Estimates from a network trained on simulations for materials that may not exist (not calculations)

Ba₂Mg₂ZnCdO₆ in Cmc2₁, orthorhombic, Cl_O center
functional: ML-HSE06
remark: further charges may be stable
transition level above valence band (+1/0): 3.58 eV

CaLa2TeO7 in P21/c
functional: ML-r2SCAN
shear modulus: 56 GPa

amorphous InGeTeSe (atomic ratio In:Ge:Te:Se = 5:59:11:25)
functional: ML-r²SCAN+rVV10
remark: a learned potential made the glass
Young's modulus: 44.7 GPa

MnSr₅As₄ in C2/m, monoclinic
functional: ML-r²SCAN+rVV10
mean electron effective mass: 0.57 electron masses

Pnma BaCO₃(001) on top of F4̄3m InP(111)B, fit 3
functional: ML-r²SCAN+rVV10 with HSE06 band edges
valence offset (film less substrate): -2.63 eV

V₂Zn₃As₁₁ in Pmmn, orthorhombic
functional: ML-r2SCAN
plasma frequency: 1.54 eV

P6₃/mmc Re(0001) on top of I4̄ ZnAl₂Te₄(100)
functional: ML-r²SCAN+rVV10
remark: this method failed a lab check
work of separation: 1.63 J/m²

SbY₂O₂ (301) in I4/mmm, tetragonal
functional: ML-r2SCAN
work function: 3.49 eV

Ba₉Th₂B₃P₃PdSe₂₅ in C222, orthorhombic
functional: ML-r²SCAN+rVV10
remark: without LO-TO splitting
highest zone-center phonon frequency: 696 cm⁻¹

CaV₆Ni₆O₂₂ in Pmm2, orthorhombic
functional: ML-r²SCAN+U
formation energy: -2.04 eV per atom

AuInS₂ in Ibam, orthorhombic
functional: ML-r²SCAN+rVV10
bulk modulus: 29.2 GPa

B-terminated aluminium diboride-structured ZrB₂(0001)–Ti(0001) interface
functional: ML-r²SCAN+rVV10
remark: this method failed a lab check
work of separation: 6.59 J/m²

C₁₂H₁₅Cl₂CoN₄O in P1̄, triclinic
functional: ML-r²SCAN+rVV10
hole mass: 19.6 m_e

InB3O6 in R3, (01-12) surface, from the bulk band edges
functional: ML-HSE06
ionization potential: 8.78 eV

CsTi2As3 in R-3m
functional: ML-r2SCAN
shear modulus: 26.5 GPa

In0.9375Al0.0625As0.875Sb0.125/Al0.375Ga0.625Sb on Al0.3125Ga0.6875Sb(001)
functional: ML-HSE06 with spin–orbit coupling
remark: this method failed a lab check
hole barrier from the first layer into the second: -0.32 eV

Mn₂Cu₇PdPt₂Au in Pmmn, orthorhombic
functional: ML-r2SCAN
resistivity at 300 K: 7.6 μΩ cm

Ge₁₅PdP₁₆ in P4/mmm, tetragonal
functional: ML-r²SCAN, quasi-harmonic to first order
mean linear thermal expansion at 300 K by r2SCAN: 10.0 10⁻⁶/K

interface of Ga₀.₅₆₂₅In₀.₄₃₇₅As with Ge₀.₅Si₀.₅, (001) orientation, at the in-plane lattice constant of Si₀.₁₅₆₂₅Ge₀.₈₄₃₇₅
functional: ML-HSE06 with spin–orbit coupling
remark: this method failed a lab check
electron barrier from the first layer into the second: 0.10 eV

Ba₂Ge₃ (010) in Cmcm, orthorhombic
functional: ML-r2SCAN
work function: 1.76 eV

InAs₅ in Pbam, orthorhombic, carriers: electrons
functional: ML-HSE06 with spin-orbit coupling where it matters, over all directions
mean electron effective mass: 0.267 electron masses

Sb₁₆H₁₂NiO₁₂ in P1̄, triclinic
functional: ML-r²SCAN+rVV10
bulk modulus: 17.7 GPa

FeBi₂₈Pd₉Rh₁₃ in P4/mmm, tetragonal
functional: ML-r²SCAN+rVV10
formation energy: -0.20 eV per atom

amorphous Y59Si41 oxynitride with 12% N
functional: ML-r2SCAN
remark: a learned potential made the glass
estimated gap with tail states: 3.84 eV

amorphous Nb25Ta18Te39Se18
functional: ML-r²SCAN+rVV10
remark: a learned potential made the glass
formation energy: -0.41 eV/atom

TmNb₂HgS₄ in P222₁, orthorhombic
functional: ML-r2SCAN
plasma energy in r2SCAN: 2.33 eV

C₈H₂₀ClCrNO₃ in C2, monoclinic
functional: ML-r²SCAN+rVV10
mean electron effective mass: 25.0 electron masses

In2Ge2O7 in Fd-3m
functional: ML-HSE06
electronic permittivity: 4.08

amorphous Al36Si33Sc20Ti11 oxynitride with 25% N
functional: ML-r2SCAN
remark: a learned potential made the glass
estimated gap with tail states: 2.49 eV

VIn₃Al₈Sb₁₂ (1̄11) in P1, triclinic
functional: ML-r²SCAN+rVV10
ionization potential: 4.84 eV

InSn in Pnma, (110) surface
functional: ML-r2SCAN
work function: 4.06 eV

WTaB₄ (101̄0) in P6̄m2, hexagonal
functional: ML-r2SCAN
surface energy: 3.02 J/m²